{"formula": "tetragonal Zn3P2 (100) with a tetragonal MgAs4 (100) overlayer", "xc": "ML-r2SCAN+rVV10 with HSE06 band edges", "valence band step from the substrate to the film [eV]": -0.3}
{"formula": "cubic BaZrO3 (100) with a cubic CuI (110) overlayer", "xc": "ML-r2SCAN+rVV10 with HSE06 band edges", "valence band step from the substrate to the film [eV]": 1.9}
{"formula": "tetragonal ZrO2 (101) with a monoclinic SrSiO3 (10-1) overlayer", "xc": "ML-r2SCAN+rVV10 with HSE06 band edges", "valence band step from the substrate to the film [eV]": -0.6}
{"formula": "Cmce P(010) on Fd-3m Ge(100)", "xc": "ML-r2SCAN+rVV10 with HSE06 band edges", "valence band step from the substrate to the film [eV]": 0.0}
{"formula": "tetragonal SnO2 (110) with a cubic GaP (110) overlayer, lattice match 4", "xc": "ML-r2SCAN+rVV10 with HSE06 band edges", "valence band step from the substrate to the film [eV]": 2.4}
{"formula": "rhombohedral Sb2TeSe2 (0001) with an orthorhombic CdP2 (100) overlayer", "xc": "ML-r2SCAN+rVV10 with HSE06 band edges", "valence band step from the substrate to the film [eV]": 0.2}
{"formula": "rhombohedral FeBO3 (10-11) with a tetragonal PbTiO3 (100) overlayer", "xc": "ML-r2SCAN+rVV10 with HSE06 band edges", "valence band step from the substrate to the film [eV]": 1.3}
{"formula": "cubic Xe (110) with a monoclinic ZrSe3 (001) overlayer", "xc": "ML-r2SCAN+rVV10 with HSE06 band edges", "valence band step from the substrate to the film [eV]": 2.3}